amorphous Nb2O5-TeO2-Al2O3 (molar ratio 37.3:59.2:3.5)
functional: ML-r2SCAN with HSE06's shift
remark: a learned potential made the glass; this method failed a lab check
predicted Tauc gap energy ET: 3.8 eV

Mg8Zn3Ga6Au2 [Fmmm]
functional: ML-r²SCAN
predicted electronic band gap: 0.0 eV

copper uranate (CuUO4) [Imma]
functional: ML-r2SCAN+U, with HSE06's ε∞
ε(0): 13

CaCu(SeO4)2 [P-1]
functional: ML-r²SCAN
shear modulus: 31 GPa

amorphous Ti40Nb33La27 oxide
functional: ML-r2SCAN+rVV10
remark: a learned potential made the glass
tensile modulus: 92 GPa

BiGaTeO6 [P312], substitutional Mg on the Ga site
functional: ML-HSE
remark: further charges may be stable
acceptor level (0/-) above Ev: 0.0 eV

amorphous Te65Ge26In9
functional: ML-r2SCAN+rVV10
remark: a learned potential made the glass
density (d): 5.5 g/cm³

LuBTe2Cl2 [P2/c]
functional: ML-r²SCAN
shear modulus: 8 GPa

Cs2CaIBr3(011) surface [Immm], from the bulk band edges
functional: ML-r2SCAN+rVV10
ionisation energy: 6.2 eV

BaMn2Sb2 [I4/mmm]
functional: ML-r²SCAN
shear modulus: 22 GPa

copper zinc germanium sulfide (Cu2ZnGeS4) [Pmn2_1], neutral missing Cu atom, Cu-rich
functional: ML-r²SCAN
E_form: 0.5 eV

Ti2Os4MgSi [P4/mmm]
functional: ML-r²SCAN
formation energy per atom: -0.5 eV/atom

LiYCo4B2P2 [I4/mmm]
functional: ML-r²SCAN
shear modulus: 101 GPa

monolayer GeSe supported on Ru (10-10)
functional: ML-r2SCAN+rVV10
unrelaxed work of separation W_sep: 3.9 J/m^2

Mn2MgO4 [I4_1/a]
functional: ML-r²SCAN
ε∞ (r2SCAN): 5.0

Li13Zn11Ir12 [P3m1], neutral missing Ir atom, Ir-rich
functional: ML-r²SCAN
E_form: 0.2 eV

Rb2H2HfO4 [Cmce]
functional: ML-HSE
predicted electronic band gap: 5.5 eV

β-Ga2O3 (001) covered by PtSn4
functional: ML-r2SCAN with HSE06 band edges
remark: this method failed a lab check
n-type Schottky barrier height: 0.9 eV

(O2)Zn2F6 [P2/c]
functional: ML-r2SCAN+rVV10
formation energy per atom: -1.6 eV/atom

In0.5Ga0.5As0.5Sb0.5/GaAs1−xPx (x = 0.0625) on In0.625Al0.375As(001)
functional: ML-HSE06 + spin-orbit coupling
remark: this method failed a lab check
conduction band discontinuity ΔEc (positive if higher in GaAs0.9375P0.0625): -0.1 eV

C9H7FeO4 [P-1], interstitial Fe diffusion, ion charge: 4, path: the easiest
functional: ML-r2SCAN on a learned potential's paths
barrier height for migration: 1.3 eV

monolayer α-In2Se3 (tetrahedral In down) on Pb(100)
functional: ML-r2SCAN+rVV10 with HSE06 band edges
remark: this method failed a lab check
n-type Schottky barrier height: 0.2 eV

amorphous La0.42Nb0.24Y0.2Si0.14O1.34N0.31
functional: ML-r2SCAN+rVV10
remark: a learned potential made the glass
density (d): 5.4 g/cm³

ScIr on Ga2AsP(110)
functional: ML-r2SCAN with HSE06 band edges
remark: this method failed a lab check
n-type Schottky barrier height: 0.9 eV

Cd0.25Zn0.75O/In0.25Al0.75N on In0.0625Ga0.9375N(0001)
functional: ML-HSE06 + spin-orbit coupling
remark: this method failed a lab check
valence band discontinuity ΔEv (positive if higher in Cd0.25Zn0.75O): 0.4 eV

Hg(PF6)Br [P-1]
functional: ML-r2SCAN+rVV10
average electron effective mass: 0.7 m0

Cu2Al2SSe3 [C2]
functional: ML-r2SCANh
remark: without LO-TO splitting
top zone-centre optical mode: 419 cm-1

c-BN (110) covered by LaZn5
functional: ML-r2SCAN with HSE06 band edges
remark: this method failed a lab check
n-type Schottky barrier height: 2.2 eV

LaYO3/KTaO3 on BaTiO3(001)
functional: an ML model of a dielectric-dependent hybrid + spin-orbit coupling
remark: this method failed a lab check
valence band discontinuity ΔEv (positive if higher in LaYO3): 0.0 eV

Dy2NiAl6Sn4 [R-3m], (10-11) surface
functional: ML-r²SCAN
work function: 4.1 eV

Mg4Sc6Cu53 [P4/mmm]
functional: ML-r²SCAN
plasma energy ħω_p: 4.4 eV

Y2ThRu3 [P-3m1], (Ru_Y + Y_Ru) defect complex, charge: 0
functional: ML-r²SCAN
ΔE for site exchange of a nearby atom pair: 3.8 eV